These calculated values have been blurred a little, so none is exact

| Compound | Symmetry | System | Theory | Remark | Result |
|---|---|---|---|---|---|
| β-Ga2O3 | - | V_Ga-H_i pair | approximate HSE06 | v_Ga–H_i can rearrange into a lower defect | transition level below conduction band (-1/-2) 1.58 eV |
| wurtzite ZnO | P63mc | N on O's site | approximate HSE06 | - | 0/-1 transition level relative to the CBM (downward) 0.39 eV |
| β-Si3N4 | - | nearest-neighbor pair of a vacancy on the nitrogen site and carbon substituting for nitrogen | approximate HSE06 | - | charge transition level (+2/0) below the conduction band minimum 4.41 eV |
| α-CaF2 | - | O substituting for F directly beside Na on the Ca sublattice | approximate HSE06 | the host may rearrange around Na_Ca–O_F(0) | E_C − ε(0/-1) 6.52 eV |
| monoclinic ZrO2 | - | Ca at a Zr site beside C in place of one O atom | approximate HSE06 | the host may rearrange around C_O–Ca_Zr(+1) | ε(+1/-1) measured down from the conduction band edge 1.84 eV |
| crystalline InGaZnO4, with Ga and Zn ordered in rows | - | Li_Zn substitution paired with a V_Ga vacancy | approximate HSE06 | the host may rearrange around Li_Zn–v_Ga(-1); Li_Zn–v_Ga(-3) can rearrange into a lower defect; Li_Zn–v_Ga can rearrange into a lower defect | CBM-referenced depth of ε(-1/-3) 0.65 eV |
| h-BN | P63/mmc | C_B substitution paired with a missing B atom | approximate HSE06 | - | -1/-2 transition level relative to the CBM (downward) 1.18 eV |
| rhombohedral LaAlO3 | R-3c | complex of Si at an Al site and a V_La vacancy | approximate HSE06 | the host may rearrange around Si_Al–v_La(+2); a lower state of Si_Al–v_La(+2) may be missing; the host may rearrange around Si_Al–v_La(+1) | +2/+1 thermodynamic level below the CBM 5.06 eV |
| 4H-SiC | P63mc | Ge on Si's site next to interstitial O | approximate HSE06 | - | distance of the 0/-2 level below the conduction band 0.63 eV |
| zinc-blende GaP | - | complex of Zn at a Ga site and substitutional Zn on the Ga sublattice | approximate HSE06 | - | transition level below conduction band (-1/-2) 2.13 eV |
| bromellite (BeO) | - | complex of a vacancy left by a missing Be atom and substitutional B on the Be site at nearest-neighbour separation | approximate HSE06 | - | -1/-3 thermodynamic level below the CBM 1.05 eV |
| bixbyite Y2O3 | - | complex of substitutional Al on the Y sublattice and Hf at an Y site | approximate HSE06 | - | depth of the +2/+1 level below the CBM 5.4 eV |
| θ-Al2O3 | - | vacancy of O next to a vacancy of O | approximate HSE06 | v_O–v_O(+4) has rearranged away from the named sites; v_O–v_O(+4) may not be converged | +4/+2 level below the conduction band minimum 4.03 eV |
| sinoite (Si2N2O) | - | carbon at a nitrogen site next to substitutional phosphorus on the silicon sublattice | approximate HSE06 | - | E_C − ε(+1/0) 5.26 eV |
| diamond-cubic Ge | Fd-3m | 1NN complex of a vacancy left by a missing Ge atom with Ga at a site normally held by Ge | approximate HSE06 | - | transition level below conduction band (0/-1) 1.02 eV |